Estimated by a model fitted to DFT

When Lu (0001) (P63/mmc)/FePd (001) (P4/mmm) is calculated with estimated r²SCAN+rVV10, the work of separation is 4.07 J m-2.
When C2/m TaAs2(20-1) on R-3m CuInO2(01-12) is calculated with estimated r²SCAN+rVV10 (remark: this method failed a lab check: work of separation), the work of separation is 1.14 J m-2.
We ran estimated r²SCAN+rVV10 on TiGa3 (112) (I4/mmm)/PrPt2 (110) (Fd-3m) and found that its work of separation is 3.02 J m-2.
When NiSb (10-10) (P63/mmc)/CoSn2 (101) (I4/mcm) is calculated with estimated r²SCAN+rVV10, the work of separation is 1.28 J m-2.
We ran estimated r²SCAN+rVV10 on Pm-3m BaMoO3(111) on P63/mmc NiSb(10-10) and found that its work of separation is 1.62 J m-2.
We ran estimated r²SCAN+rVV10 on a film of Na (110) on NaF (110) (remark: this method failed a lab check: a work of adhesion's change between two substrates) and found that its work of separation is 0.42 J m-2.
We ran estimated r²SCAN+rVV10 on Sb (0001) (R-3m)/Mo (110) (Im-3m) and found that its work of separation is 1.94 J m-2.
We ran estimated r²SCAN+rVV10 on PdGa (100) (P213)/Ni2Si (001) (Pnma) and found that its work of separation is 3.29 J m-2.
We ran estimated r²SCAN+rVV10 on a film of Co (0001) on Li2CO3 (001) (remark: this method failed a lab check: a work of adhesion's change between two substrates) and found that its work of separation is 0.42 J m-2.
We ran estimated r²SCAN+rVV10 on a film of Pb (001) on baddeleyite-type ZrO2 (111) (remark: this method failed a lab check: a work of adhesion's change between two substrates) and found that its work of separation is 0.42 J m-2.
We ran estimated r²SCAN+rVV10 on Ni (110) (Fm-3m)/CuGaTe2 (110) (I-42d) (remark: this method failed a lab check: work of separation) and found that its work of separation is 2.53 J m-2.
We ran estimated r²SCAN+rVV10 on P4/mmm FePd(101) on P-4m2 HgCdTe2(001) [zincblende (100)] (remark: this method failed a lab check: work of separation) and found that its work of separation is 1.31 J m-2.